Neural-network predictions for possibly hypothetical materials

Calculations on a (10-14)-oriented Zr2TiCoAs4Au2 surface (space group R3m) with ML-DFT (r2SCAN) yield an adsorption energy of O by r2SCAN of -0.93 eV. With ML-r2SCAN+rVV10 with HSE06 band edges, we obtain for FeNi3 (110)/cubic CuI (110) (remark: this method failed a lab check) an electron barrier of 1.51 eV.